These calculated values have been blurred a little, so none is exact

approximate hybrid DFT (HSE06) run on monoclinic HfO2, Ca_Hf-v_O pair (remark: the host may rearrange around Ca_Hf–v_O(+2); a lower state of Ca_Hf–v_O(+2) may be missing; the host may rearrange around Ca_Hf(0)) finished: binding energy (positive if bound) for Fermi level at the host's own trapped hole's level = 0.64 eV